## AlSc on a ZrO₂ substrate
ML-DFT (r2SCAN) results
remark: a learned potential made the glass; this method failed a lab check
metal gate effective work function: 3.64 eV

## crystalline Zr3TiN4 on amorphous ZrO2 with 7 O/nm² between them
ML-DFT (r2SCAN) results
remark: a learned potential made the glass; this method failed a lab check
metal gate effective work function: 4.39 eV

## Pt₃Sc on a HfSiO₄ substrate
ML-DFT (r2SCAN) results
remark: a learned potential made the glass; this method failed a lab check
metal gate effective work function: 4.67 eV

## crystalline TaC on an Al₂O₃ substrate
ML-DFT (r2SCAN) results
remark: a learned potential made the glass; this method failed a lab check
metal gate effective work function: 3.80 eV

## crystalline Hf₃TaC₄ on a ZrO₂ substrate
ML-DFT (r2SCAN) results
remark: a learned potential made the glass; this method failed a lab check
metal gate effective work function: 4.00 eV

## crystalline Ru on a SiO₂ substrate
ML-DFT (r2SCAN) results
remark: a learned potential made the glass; this method failed a lab check
metal gate effective work function: 4.59 eV

## Ti₃Cd on an Al₂O₃ substrate
ML-DFT (r2SCAN) results
remark: a learned potential made the glass; this method failed a lab check
metal gate effective work function: 3.73 eV

## Lu₃Ti on a SiO₂ substrate
ML-DFT (r2SCAN) results
remark: a learned potential made the glass; this method failed a lab check
metal gate effective work function: 3.30 eV

## Mg₃W on a ZrO₂ substrate
ML-DFT (r2SCAN) results
remark: a learned potential made the glass; this method failed a lab check
metal gate effective work function: 3.54 eV

## Ru₃Zr on a SiO₂ substrate
ML-DFT (r2SCAN) results
remark: a learned potential made the glass; this method failed a lab check
metal gate effective work function: 4.07 eV

## crystalline ZrNi on a ZrO₂ substrate
ML-DFT (r2SCAN) results
remark: a learned potential made the glass; this method failed a lab check
metal gate effective work function: 3.63 eV

## W3Ta on amorphous HfO2 with 2 O/nm² between them
ML-DFT (r2SCAN) results
remark: a learned potential made the glass; this method failed a lab check
metal gate effective work function: 3.96 eV

## largely disordered Zr₃Ir on a ZrO₂ substrate
ML-DFT (r2SCAN) results
remark: a learned potential made the glass; this method failed a lab check
metal gate effective work function: 3.61 eV

## crystalline Mo3VN4 on amorphous HfO2
ML-DFT (r2SCAN) results
remark: a learned potential made the glass; this method failed a lab check
metal gate effective work function: 4.00 eV

## Ir₃Mg on a HfSiO₄ substrate
ML-DFT (r2SCAN) results
remark: a learned potential made the glass; this method failed a lab check
metal gate effective work function: 4.13 eV

## Zr3Sr on amorphous ZrO2
ML-DFT (r2SCAN) results
remark: a learned potential made the glass; this method failed a lab check
metal gate effective work function: 3.55 eV

## AlTl on a HfSiO₄ substrate
ML-DFT (r2SCAN) results
remark: a learned potential made the glass; this method failed a lab check
metal gate effective work function: 3.94 eV

## MoTl on a SiO₂ substrate
ML-DFT (r2SCAN) results
remark: a learned potential made the glass; this method failed a lab check
metal gate effective work function: 3.86 eV

## crystalline BeRh on an Al₂O₃ substrate
ML-DFT (r2SCAN) results
remark: a learned potential made the glass; this method failed a lab check
metal gate effective work function: 4.59 eV

## Ag3Mo on amorphous SiO2
ML-DFT (r2SCAN) results
remark: a learned potential made the glass; this method failed a lab check
metal gate effective work function: 3.96 eV

## RuTa on a SiO₂ substrate
ML-DFT (r2SCAN) results
remark: a learned potential made the glass; this method failed a lab check
metal gate effective work function: 4.14 eV

## Co₃W on an Al₂O₃ substrate
ML-DFT (r2SCAN) results
remark: a learned potential made the glass; this method failed a lab check
metal gate effective work function: 4.32 eV

## Co₃Ti on a ZrO₂ substrate
ML-DFT (r2SCAN) results
remark: a learned potential made the glass; this method failed a lab check
metal gate effective work function: 4.15 eV

## crystalline Pt₃Nb on a HfO₂ substrate
ML-DFT (r2SCAN) results
remark: a learned potential made the glass; this method failed a lab check
metal gate effective work function: 4.68 eV

## Ta₃Sc on a SiO₂ substrate
ML-DFT (r2SCAN) results
remark: a learned potential made the glass; this method failed a lab check
metal gate effective work function: 3.57 eV

## largely disordered AlBe on an Al₂O₃ substrate, interfacial oxygen 2 nm⁻²
ML-DFT (r2SCAN) results
remark: a learned potential made the glass; this method failed a lab check
metal gate effective work function: 3.55 eV

## largely disordered RhNb on a ZrO₂ substrate, interfacial oxygen 4.5 nm⁻²
ML-DFT (r2SCAN) results
remark: a learned potential made the glass; this method failed a lab check
metal gate effective work function: 4.17 eV

## Tl₃La on a SiO₂ substrate
ML-DFT (r2SCAN) results
remark: a learned potential made the glass; this method failed a lab check
metal gate effective work function: 3.52 eV

## crystalline PtTa on a HfSiO₄ substrate, interfacial oxygen 7 nm⁻²
ML-DFT (r2SCAN) results
remark: a learned potential made the glass; this method failed a lab check
metal gate effective work function: 5.39 eV

## IrTa on a HfSiO₄ substrate
ML-DFT (r2SCAN) results
remark: a learned potential made the glass; this method failed a lab check
metal gate effective work function: 4.34 eV

## MgTa on amorphous Al2O3
ML-DFT (r2SCAN) results
remark: a learned potential made the glass; this method failed a lab check
metal gate effective work function: 3.40 eV

## crystalline AgHf on an Al₂O₃ substrate
ML-DFT (r2SCAN) results
remark: a learned potential made the glass; this method failed a lab check
metal gate effective work function: 3.71 eV